# ML estimates for materials that may not exist (not simulated directly)

ML-DFT-r2SCAN run on ordered Ba1.5Sr0.5HgF6 in P-6 finished: electronic permittivity by r2SCAN = 2.66
ML-DFT-r2SCAN run on Au3MoTa2Hf6 in Pmn21 finished: shear modulus = 60 GPa
ML-r²SCAN+rVV10 run on Nd16FeGe7Se4S28 in P1 finished: formation energy = -1.78 eV/atom
ML-DFT-HSE06 run on Mg2C7O16 in P-4b2 (remark: without LO-TO splitting) finished: highest zone-center phonon frequency = 1796 cm-1
ML-r²SCAN+rVV10 run on GaF5 in P63/m finished: bulk modulus = 26.1 GPa
ML-DFT-HSE06 run on SrCaSc2O5 in P212121 finished: estimated band gap = 5.21 eV
ML-DFT-HSE06 run on CdDyCsS3 in Cmcm, Li replacing Cd (remark: further charges may be stable; 4f levels left out) finished: transition level above valence band (0/-1) = 0.47 eV
ML-DFT-r2SCAN run on AgZn3Rh4 (110) in Im-3m finished: work function = 4.78 eV
ML-DFT-r2SCAN run on YHO in F-43m finished: estimated band gap = 4.30 eV
ML-r²SCAN+U run on Lu3Cu2FeO7 in P3m1 finished: bulk modulus = 146 GPa
ML-r²SCAN+rVV10 run on SnGeTe3 in P-31m finished: formation energy = -0.14 eV/atom
ML-r²SCAN+rVV10 run on Ag2GeS3(110) [Cmc21] grown on PbZrO3(001) [Pbam] (remark: this method failed a lab check) finished: work of separation = 0.93 J/m²
ML-DFT-r2SCAN run on CuAl3 in Pnma finished: bulk modulus = 102 GPa
ML-DFT-r2SCAN run on Sn2Gd2O7 in Pccm finished: electronic permittivity = 4.22
ML-DFT-r2SCAN run on a-SiO2/a-HfO2 (oxide layer: 75% Y + 25% Ti) (remark: a learned potential made the glass; this method failed a lab check; the HfO2 is largely crystalline) finished: threshold shift = -0.276 V
ML-DFT-r2SCAN run on AlSc3Ge2 in Immm finished: formation energy = -0.79 eV/atom
ML-r²SCAN+rVV10 run on MoSi-ended A15-structured Mo3Si(001)/Fe(110) interface (remark: this method failed a lab check) finished: work of separation = 4.29 J/m²
ML-r²SCAN+rVV10 run on amorphous Ta22.7Zn10.2O67.1 (remark: a learned potential made the glass) finished: formation energy = -2.74 eV/atom
ML-DFT-r2SCAN run on AlPt5 in Cmmm finished: plasma frequency = 4.73 eV
ML-r²SCAN+rVV10 run on LaCuO2(01-12) [R-3m] grown on MgS(100) [Fm-3m] (remark: this method failed a lab check) finished: work of separation = 0.77 J/m²
ML-DFT-r2SCAN run on FeCoBP glass (atomic ratio Fe:Co:B:P = 73:10:7:10) (remark: a learned potential made the glass) finished: density = 7.38 g/cm³
ML-DFT-HSE06 run on FeF3 in P-1 finished: electronic permittivity = 2.52
ML-HSE06 + spin-orbit coupling run on In0.375Al0.625As0.75P0.25/In0.8125Al0.1875P on In0.125Ga0.875As(001) (remark: this method failed a lab check) finished: electron barrier from the first layer into the second = -0.22 eV
ML-DFT-r2SCAN run on Ta4Nb4Ru in I4/mmm finished: estimated band gap = 0.00 eV
ML-r²SCAN+rVV10 run on Cs3BiSe4 in Pnma (remark: without LO-TO splitting) finished: highest zone-center phonon frequency = 234 cm-1
ML-DFT-r2SCAN run on In8ZrSi3O12 in I4mm finished: estimated band gap = 0.81 eV
ML-DFT-r2SCAN run on BeHfO3 in R-3c, neutral Hf vacancy, Hf-rich finished: formation energy = 16.49 eV
ML-r²SCAN with HSE06's shift run on amorphous La31Si30Al25Zr14 oxide (remark: a learned potential made the glass; this method failed a lab check) finished: estimated Tauc gap = 5.87 eV
ML-r²SCAN+rVV10 run on amorphous Si17.9P8.9Ca7.6O65.6 (remark: a learned potential made the glass) finished: density = 2.53 g/cm³
ML-DFT-r2SCAN run on InPt6Co in P4/mmm finished: estimated band gap = 0.00 eV
ML-DFT-HSE06 run on SiGe2Te4Se2 (001) in Imma, from the bulk band edges finished: ionization energy = 5.39 eV
ML-DFT-r2SCAN run on Th2RhIr3 in Imm2, (110) surface finished: surface energy = 1.68 J/m2